Estimated by a model fitted to DFT

alpha-alumina, Li_{Al}-Zr_{Al} associate by estimated hybrid DFT (HSE06) → pairing energy (Li_{Al}× + Zr_{Al}• → (Li_{Al}–Zr_{Al})•, > 0 is attractive) 0.61 eV